To the reader: each result here is what a machine-learned model estimates the named functional would give, not a calculation or measurement. Some random noise has been added.

Going by ML-HSE06, the association energy (energy released on pairing, with all species neutral) for interstitial O and an extra Cr atom between lattice sites side by side in Si (Fd-3m) should be 0.3 eV.
Method: ML-r2SCAN; property: minimum segregation energy (interface minus semiconductor interior, at the most favourable site); structure: the Au interstitial where ZrZn (relaxed from COD 1540230) meets Ge(110) (remark: an idealized interface); value: -2.8 eV.
The segregation energy that ML-r2SCAN assigns to substitutional Ge at the interface of Si(001) with an overlayer of Ti5Sn3 (remark: an idealized interface) is 0.0 eV.
The ML-HSE06 data give the association energy (energy released on pairing, with all species neutral) for Pt on the Al sublattice adjacent to Y on the Al sublattice in Al2O3 (R-3c) as about 1.0 eV.
The pair binding energy obtained with ML-HSE06 for monolayer MoSe2 containing Hf occupying one Mo site and an added W atom on top of the layer as nearest neighbours (remark: all defects neutral) is 1.6 eV.
Method: ML-HSE06; property: neutral-state binding energy; structure: Zr at an interstitial site with the W-on-Ge substitution as its nearest neighbour in Ge; value: 2.1 eV.
Our ML-HSE06 estimate of the pair dissociation energy (energy needed to split the neutral pair into isolated neutral defects) for the nearest-neighbour configuration of the F interstitial and a single Cu interstitial in Si (Fd-3m) is 0.6 eV.
Next is a pair of adjacent defects in wurtzite GaN comprising the Fe_i defect and the vanadium interstitial, where ML-HSE06 puts the pair stabilization energy (energy saved by combining two neutral defects into a neutral complex) at 2.21 eV.
The ML-HSE06 data give the binding energy (drop in energy from two distant neutral defects to one neutral pair) for the nearest-neighbour pair of one Zn atom in place of a host Cu atom and a single Cr interstitial in cuprite Cu2O as about 1.4 eV.
For a defect pair in monolayer WS2 with an added H atom on top of the layer next to H at a site normally held by S, the neutral-state binding energy at the ML-HSE06 level of theory is about 2.0 eV.
Applied to a film of Al(111) on Ti-ended TiB2(0001) (aluminium diboride structure) with 10.8 atoms/nm² of O at the interface (remark: this method has passed no lab check, and failed one on pairs that react), ML-r2SCAN+rVV10 gives the interfacial work of separation as 1.8 J/m².
ML-r2SCAN puts the interfacial work of separation for Ta(110) on TiO2-ended SrTiO3(001) (cubic perovskite structure) with Cl at 2.0 atoms per nm² trapped beneath the film (remark: not checked against measurements) at 0.75 J/m².
The separation energy per unit area (after relaxation, impurity kept on the side that minimizes the energy) for the Ag(001)/W-ended tungsten carbide-type WC(0001) interface with 5.7 Cr atoms per square nanometre (remark: this method has passed no lab check, and failed one on pairs that react), according to ML-r2SCAN+rVV10, is 2.8 J/m2.
